Crystal, Method, Grain boundary segregation free energy [eV]
Ga in Ag at 800 K, ML-DFT-r2SCAN, -0.2